## Co₄InC₂ (space group R-3m)
ML-r²SCAN results
minimum unscreened plasma energy over polarizations: 1.7 eV

## SrScCu₂ (space group P4/mmm)
ML-r²SCAN results
minimum unscreened plasma energy over polarizations: 3.8 eV

## Zn3CuAg3MoAu6 (space group C2/m)
ML-r²SCAN results
minimum unscreened plasma energy over polarizations: 3.9 eV

## ScTa2Mn9 (space group P4222)
ML-r²SCAN results
minimum unscreened plasma energy over polarizations: 1.0 eV

## Al₅In₂FeRh₂ (space group P4/mmm)
ML-r²SCAN results
minimum unscreened plasma energy over polarizations: 2.9 eV

## Ga₂CuAl₃ (space group P-3m1)
ML-r²SCAN results
minimum unscreened plasma energy over polarizations: 8.6 eV

## Ba₂La₃Sc₇BiP₅ (space group R3m)
ML-r²SCAN results
minimum unscreened plasma energy over polarizations: 0.9 eV

## AgGa₄Sn (space group C2/m)
ML-r²SCAN results
minimum unscreened plasma energy over polarizations: 5.4 eV

## Sr2Ga3Ag6Pt2Au4 (space group Cmmm)
ML-r²SCAN results
minimum unscreened plasma energy over polarizations: 4.0 eV

## Al4Fe2Si3Sn (space group P3m1)
ML-r²SCAN results
minimum unscreened plasma energy over polarizations: 1.5 eV

## Hf₂₁Nb₃As₈CN₇ (space group P-3m1)
ML-r²SCAN results
minimum unscreened plasma energy over polarizations: 2.3 eV

## WPt₂ZnC (space group P4/mmm)
ML-r²SCAN results
minimum unscreened plasma energy over polarizations: 3.6 eV

## Sc5In8Pt2Au5 (space group Cmm2)
ML-r²SCAN results
minimum unscreened plasma energy over polarizations: 2.1 eV

## MgSn6Bi2 (space group Amm2)
ML-r2SCAN+rVV10 results
minimum unscreened plasma energy over polarizations: 2.4 eV

## YMgGe2In4 (space group Amm2)
ML-r²SCAN results
minimum unscreened plasma energy over polarizations: 3.9 eV

## Ti₄Ta₅ (space group I4/m)
ML-r²SCAN results
minimum unscreened plasma energy over polarizations: 3.8 eV